Estimates, from a fitted model

# ML-estimated modulus of elasticity [gigapascals]; ML-estimated modulus of compression [gigapascals]
Ni1.71Mn1.29Sn: 126, 120
CPt: 215, 230
Pt0.2Re0.8: 476, 350
Pt0.82Rh0.18: 196, 270
Si1.99Ge0.01N2O: 231, 140
AgCo2Sb: 127, 130
Er2Sm2Gd2Si6O21: 155, 150
Hf0.08Ti0.92: 119, 100
Lu0.7Ti0.3MnSi: 185, 120
Co0.93Pt0.07: 216, 190
Ti2Li2In: 77, 55
Li2Ga0.05I0.95Se3: 25.4, 22
Y2TeO2 (P-3m1): 118, 90
Ta0.44V0.56C (Fm-3m): 492, 310
CaCu3Sn4O12 (Im-3): 231, 200
Ti0.34Mo0.66C: 482, 320